ML-r2SCAN gives La3CuGeS7 in P63 an electronic polarisability of 43.3 Å³ per formula unit.

ML-r²SCAN+rVV10 predicts that C₁₆H₁₂Cl₂OS in P2₁ has a hole density of states mass of 8.0 m_e.

ML-r²SCAN+rVV10 shifted to the HSE06 gap gives C₁₄H₂₀O₂Cr in P1 a direct absorption at 589 nm of 0.0 per μm.

ML-r²SCAN+SOC gives the manganese nitride MnN₂₃ in Pm3̄n a valence spin splitting coefficient α of 0.0000 eV Å.

ML-r²SCAN+rVV10 predicts that Br₈ClCs₅Gd₄Ge₂ in R3̄m has a distance to the next conduction band of 0.17 eV.

ML-r²SCAN+rVV10 predicts that GaO₃Re₃S₃Tl in Cc has a highest longitudinal phonon frequency at gamma of 752 cm-1.

ML-r2SCAN predicts that BrF₅Sc₂ in P4/mmm has a r2SCAN gap without the coupling of 3.86 eV.

ML-r2SCAN predicts that SrPtWO6 in P312 has a vibrational free energy (298 K) of 36 meV/atom.

ML-r2SCAN predicts that intermetallic Ni₂Sn in P4/nmm has an interband ε2 (1 eV) of 44.6.

ML-r2SCAN gives the silver titanium tin sulfide Ag₂TiSnS₄ in I4̄2m an electron density of states mass of 2.9 m_e.

ML-r2SCAN predicts that Bi₃Cu₂Mg₃PdY₃ in Pmm2 has an elastic constant (C13) of 41 GPa.

ML-r2SCAN gives intermetallic Zr₃PdPt₂Al₃ in P6̄2m a resistivity times mean free path along best axis of 9.6 ×10⁻¹⁶ Ω m².

ML-r2SCAN gives Ag₁₂Mn₁₂Re₄SiSn₃ in R3̄m a mean interband ε2 from 800 to 2500 nm of 45.6.

ML-HSE06, on the structure from r²SCAN+U, of the electrons alone, at long wavelengths gives Ba2MnTiO6 in Fm-3m a birefringence of 0.001.

ML-r2SCAN predicts that intermetallic Pt₅In₃ in Fd3̄m has an interband ε2 (0.75 eV) of 49.3.

ML-r2SCAN predicts that Cu₄Ga₄NiSc₃Th₄ in C2/m has a lowest plasma frequency of 1.85 eV.